compound	space group	case	method	remark	result
SnGeTe2	Pm	interstitial Be	an ML model of the study of a defect (r2SCAN+rVV10, against HSE06's band edges)	further charges may be stable	defect formation energy for a midgap Fermi level, minimized over the allowed atomic chemical potentials 2.11 eV
rhombohedral AlCdAsSe	R3m, no. 160	Cd-site K	an ML model of the study of a defect (r2SCAN+rVV10, against HSE06's band edges, with one trapped carrier's self-interaction removed)	further charges may be stable	defect formation energy for a midgap Fermi level, minimized over the allowed atomic chemical potentials 2.48 eV
tetragonal Al₂GeTe	I-42d, no. 122	Te-site N	an ML model of the study of a defect (r2SCAN+rVV10, against HSE06's band edges)	further charges may be stable	defect formation energy for a midgap Fermi level, minimized over the allowed atomic chemical potentials 2.68 eV
GaAl3P4	P-43m	Li on Ga's site	an ML model of the study of a defect (r2SCAN, against HSE06's band edges, with one trapped carrier's self-interaction removed)	further charges may be stable	defect formation energy for a midgap Fermi level, minimized over the allowed atomic chemical potentials 1.91 eV
triclinic sodium orthoplumbate (Na₄PbO₄)	P-1, no. 2	O-site Cl, optimal growth conditions for forming the defect	ML-r2SCAN with HSE06 band edges	further charges may be stable	defect formation energy with E_F halfway between the VBM and CBM 0.75 eV
monoclinic Sn₃In₁₂Al₄SrS₂₈	Pc, no. 7	S vacancy, optimal growth conditions for forming the defect	ML-r2SCAN with HSE06 band edges	further charges may be stable	defect formation energy with E_F halfway between the VBM and CBM 0.81 eV
AgCd2InSe4	I-42m	Sm on Cd's site, in the growth that favours it most	ML-r2SCAN+rVV10 with HSE06 band edges	further charges may be stable	defect formation energy with E_F halfway between the VBM and CBM 1.10 eV
Ba5Ga6O14	P21/c	Ru on Ga's site	an ML model of the study of a defect (r2SCAN, against HSE06's band edges, with one trapped carrier's self-interaction removed)	further charges may be stable	defect formation energy for a midgap Fermi level, minimized over the allowed atomic chemical potentials 1.00 eV